Estimates, from a fitted model

Columns: ML-estimated elastic constant C12 [GPa]; ML-estimated enthalpy of formation [eV/atom]; ML-estimated melting point [kelvin]
BaCl0.7I0.3F 24.5 -3.52 1200
SbF5 6.3 -2.26 370
Ba12Be3Ge3As14 25.2 -0.98 1500
YbY3Al2Zn20Ni 52 -0.35 1200
Ru0.96Rh0.04 189 0.01 2500
Im-3m Ta0.93W0.07 160 -0.02 3100
Pm-3m LuTa3 88 0.05 2300
TiB1.9503O0.0197 58 -1.12 3500